Surrogate-model predictions

tetragonal MnPd(101) covered by orthorhombic IrSi(010) / ML-estimated r²SCAN+rVV10 / work of separation W_sep 3.21 J/m2
tetragonal BaS3(100) covered by cubic Rb2SnCl6(100) / ML-estimated r²SCAN+rVV10 / work of separation W_sep 0.31 J/m2
Immm V3B4(001) on I4/mmm MoSi2(101) / ML-estimated r²SCAN+rVV10 / work of separation W_sep 4.62 J/m2
monoclinic NbAs2(20-1) covered by tetragonal Ta4N5(100) / ML-estimated r²SCAN+rVV10 / work of separation W_sep 2.09 J/m2
cubic FeS2(100) covered by tetragonal TaAs(001) / ML-estimated r²SCAN+rVV10 (remark: this method failed a lab check: work of separation) / work of separation W_sep 3.24 J/m2
cubic Gd3Ga5O12(110) covered by tetragonal Pr2O2Te(103) / ML-estimated r²SCAN+rVV10 / work of separation W_sep 1.48 J/m2
orthorhombic BaTiO3(100) covered by cubic Fe(110) / ML-estimated r²SCAN+rVV10 (remark: this method failed a lab check: work of separation) / work of separation W_sep 1.99 J/m2
NaTl-type LiGa(110) covered by bcc Na(100) / ML-estimated r²SCAN+rVV10 / work of separation W_sep 0.8 J/m2
monoclinic NbAs2(10-1) covered by tetragonal TiH2(101) / ML-estimated r²SCAN+rVV10 / work of separation W_sep 1.61 J/m2
orthorhombic ZnSiN2(100) covered by tetragonal Ba2TiSi2O8(110) / ML-estimated r²SCAN+rVV10 / work of separation W_sep 1.58 J/m2
P4/mbm V3B2(100) on Fm-3m NaBr(110) / ML-estimated r²SCAN+rVV10 (remark: this method failed a lab check: work of separation) / work of separation W_sep 1.2 J/m2
rhombohedral KNdTe2(0001) covered by cubic ZrRu(110) / ML-estimated r²SCAN+rVV10 (remark: this method failed a lab check: work of separation) / work of separation W_sep 0.43 J/m2
perovskite YScO3(110) covered by hexagonal Pd2Si(0001) / ML-estimated r²SCAN+rVV10 (remark: this method failed a lab check: work of separation) / work of separation W_sep 1.27 J/m2
Fm-3m Ag(110) on Cmcm CrB(010) / ML-estimated r²SCAN+rVV10 / work of separation W_sep 2.82 J/m2
tetragonal Sr3Ti2O7(001) covered by tetragonal PaAs2(001) / ML-estimated r²SCAN+rVV10 (remark: this method failed a lab check: work of separation) / work of separation W_sep 1.14 J/m2
orthorhombic BiTi8O7(010) covered by orthorhombic Cu3Sn(021) / ML-estimated r²SCAN+rVV10 / work of separation W_sep 1.54 J/m2
fcc Pt(110) covered by hexagonal AlB2(10-11) / ML-estimated r²SCAN+rVV10 / work of separation W_sep 4.56 J/m2
Pm-3n V3Sn(100) on Aea2 Si2CN4(100) / ML-estimated r²SCAN+rVV10 (remark: this method failed a lab check: work of separation) / work of separation W_sep 1.82 J/m2
tetragonal FePt(100) covered by cubic SrTl(111) / ML-estimated r²SCAN+rVV10 / work of separation W_sep 2.47 J/m2
Zr(0001)/Pt-ended PtCoO2(0001) (delafossite structure) interface / ML-estimated r²SCAN+rVV10 (remark: this method has passed no lab check, and failed one on pairs that react) / work of separation W_sep 6.91 J/m2
orthorhombic LaFeO3(100) covered by rhombohedral Ba3As2O8(01-12) / ML-estimated r²SCAN+rVV10 / work of separation W_sep 1.36 J/m2
P4/mmm FeNi(001) on P21/c NdS2(010) / ML-estimated r²SCAN+rVV10 (remark: this method failed a lab check: work of separation) / work of separation W_sep 1.93 J/m2
orthorhombic PbBr2(001) covered by tetragonal Mn2Au(110) / ML-estimated r²SCAN+rVV10 (remark: this method failed a lab check: work of separation) / work of separation W_sep 0.72 J/m2
hexagonal Ti(10-10) covered by bcc Ta(110) / ML-estimated r²SCAN+rVV10 / work of separation W_sep 4.47 J/m2